Task: estimate the ML-r²SCAN+rVV10 result for Ba18H20P4O8 in P-1.
Answer: average electron effective mass 1.4 m_0

Q: What does ML-r²SCAN+U give for SnBi3O9 in Cc, monoclinic?
A: The average electron effective mass is 0.9 m_0.

Q: What does ML-r²SCAN+U give for Ca2Y2CuMnO8 in C2/m?
A: The average electron effective mass is 1.2 m_0.

Q: What does ML-r²SCAN give for NaMg2V3O10 in P-1?
A: The average electron effective mass is 14 m_0.

Q: What does ML-r²SCAN give for Sr2ZrGeO6 in Fm-3m, cubic?
A: The average electron effective mass is 1.0 m_0.

Task: estimate the ML-r²SCAN+rVV10 result for KAl3SnP4 in P3m1, trigonal.
Answer: average electron effective mass 0.4 m_0

Q: What does ML-r²SCAN give for Li2CdZnF6 in R3, rhombohedral?
A: The average electron effective mass is 0.6 m_0.

Q: What does ML-r²SCAN+rVV10 give for Ni(ClO3)2·6H2O in P2_1/c, monoclinic?
A: The average electron effective mass is 17 m_0.

Q: What does ML-r²SCAN+U give for SrMn4O6 in P2_1, monoclinic?
A: The average electron effective mass is 3 m_0.

Task: estimate the ML-r²SCAN+rVV10 result for Sr4AsBr5 in C2/m.
Answer: average electron effective mass 0.5 m_0

Task: estimate the ML-r²SCAN+rVV10 result for Ag2TeSe2S in Cc, monoclinic.
Answer: average electron effective mass 0.4 m_0

Task: estimate the ML-r²SCAN+U result for As2SiO4 in Pnma, orthorhombic.
Answer: average electron effective mass 1.3 m_0

Task: estimate the ML-r²SCAN+U result for Rb2AgCoO4 in Amm2, orthorhombic.
Answer: average electron effective mass 3 m_0

Q: What does ML-r²SCAN give for CaZn3(CO3)4 in R32?
A: The average electron effective mass is 1.0 m_0.

Q: What does ML-r²SCAN give for Ba2SrY3Ga3S12 in P1, triclinic?
A: The average electron effective mass is 0.9 m_0.

Task: estimate the ML-r²SCAN+U result for LiInNiPd2F12 in Cc, monoclinic.
Answer: average electron effective mass 5 m_0

Task: estimate the ML-r²SCAN+U result for Ca2Cr3O8 in P-1, triclinic.
Answer: average electron effective mass 4 m_0

Task: estimate the ML-r²SCAN result for YMn2O5 in Pbam.
Answer: average electron effective mass 5 m_0

Task: estimate the ML-r²SCAN result for CsLiLa2O4 in P3m1.
Answer: average electron effective mass 1.0 m_0

Task: estimate the ML-r²SCAN, without spin-orbit coupling, over all directions result for SrCa2Te3 in Immm, orthorhombic.
Answer: average electron effective mass 0.4 m_0

Task: estimate the ML-r²SCAN+rVV10 result for B6H5S2N in P-1, triclinic.
Answer: average electron effective mass 3 m_0

Task: estimate the ML-r²SCAN result for benitoite-type KMgP3O9.
Answer: average electron effective mass 0.5 m_0

Q: What does ML-r²SCAN give for RbBPbW2C2O14 in Pmn21?
A: The average electron effective mass is 4 m_0.

Q: What does ML-r²SCAN+rVV10 give for lutetium trifluoride (LuF3) in P2_1/c, monoclinic?
A: The average electron effective mass is 0.6 m_0.